Approximate values: calculated results with some random noise added.

If you need the segregation energy (from the interior of Si) for the bromine interstitial defect at the interface formed by Si0.5Ge0.5 on the (111) face of silicon (1.95×10¹⁴ cm⁻²) (remark: another sort of site lies lower; the alloy is an ordered stand-in), approximate HSE gives -0.32 eV.
The approximate HSE result for the segregation energy (from the interior of Si0.5Ge0.5) of the chlorine interstitial defect at the interface formed by Si0.5Ge0.5 on the (001) face of germanium (1.55×10¹⁴ cm⁻²) (remark: the alloy is an ordered stand-in) is 0.08 eV.
The approximate HSE segregation energy (from the interior of Si) for the bromine interstitial defect at the interface formed by Si0.75Ge0.25 on the (001) face of silicon (1.69×10¹⁴ cm⁻²) (remark: the alloy is an ordered stand-in) is about -0.13 eV.
The approximate r²SCAN data give the segregation energy (from the interior of Si0.75Ge0.25) for Se substituting for Ge or Si at the Si0.75Ge0.25/Si(110) heterointerface (1.19×10¹⁴ cm⁻²) (remark: the alloy is an ordered stand-in) as about 0.00 eV.
Question: For Ga replacing Ge or Si at the interface between Ge and the Si(001) substrate (0.84×10¹⁴ cm⁻²), what is the segregation energy (from the interior of Si) in approximate r²SCAN? Answer: -0.45 eV.
Approximate r²SCAN segregation energy (from the interior of Si0.5Ge0.5) for the oxygen interstitial defect at the interface formed by Si0.5Ge0.5 on the (111) face of silicon (1.95×10¹⁴ cm⁻²) (remark: the alloy is an ordered stand-in): 0.1 eV.
The short answer is that the approximate r²SCAN segregation energy (from the interior of GaAs) for Be in place of Ga or In at the interface of In0.5Ga0.5P on GaAs(001) (1.56×10¹⁴ per cm²) is about -0.1 eV.
Going by approximate HSE, the segregation energy (from the interior of Al0.25Ga0.75As) for H as an interstitial at the interface of Al0.25Ga0.75As on GaAs(001) (1.56×10¹⁴ per cm²) should be about 0.03 eV.
For Sn in place of Ge or Si at the interface of Si0.5Ge0.5 on Ge(001) (1.55×10¹⁴ per cm²) (remark: the alloy is an ordered stand-in), approximate r²SCAN gives the segregation energy (from the interior of Si0.5Ge0.5) as about -0.08 eV.
Here the segregation energy (from the interior of GaAs) for the Si-for-Ga or Si-for-In substitution at the heterointerface of In0.5Ga0.5P on (001)-oriented GaAs (1.56×10¹⁴ cm⁻²) is given by approximate HSE as about 0.02 eV.
